Predictions of a model fitted to DFT for possibly hypothetical materials (not first-principles results):

[ML-r2SCAN] Nb2CrBC2 [Cmcm]: B0 = 273 GPa
[ML-r²SCAN+rVV10] LaGa3Si9Ni15 [R3m]: B0 = 180 GPa
[ML-r2SCAN] SrSc2TiS6 [C2/c]: B0 = 51 GPa
[ML-r2SCAN] CaMgAu5 [I-4m2]: B0 = 100 GPa
[ML-r2SCAN] Y2ZnGa2Ni2B5 [Amm2]: B0 = 150 GPa
[ML-r2SCAN] CsYSeS [P21/m]: B0 = 41 GPa
[ML-r²SCAN+rVV10] In4Fe2Ni3Se12 [Pnnm]: B0 = 53 GPa
[ML-r2SCAN] Zr4BiNP2 [Pmn21]: B0 = 132 GPa
[ML-r2SCAN] IrAu2Cd4 [P4/mmm]: B0 = 107 GPa
[ML-r2SCAN] CaReO3 [R3c]: B0 = 185 GPa
[ML-r2SCAN] Hf12MgTlC6Te4 [Amm2]: B0 = 133 GPa
[ML-r2SCAN] MnSc2S4 [P42/nnm]: B0 = 76 GPa
[ML-PBEsol] La2Si2As2P3I [P21]: B0 = 53 GPa
[ML-r2SCAN] Hf3Ta4C7 [Ibam]: B0 = 298 GPa
[ML-r2SCAN] LaZrN2 [Pmma]: B0 = 168 GPa
[ML-r²SCAN+U] Ba3RaCu8P8O32 [Pm]: B0 = 77 GPa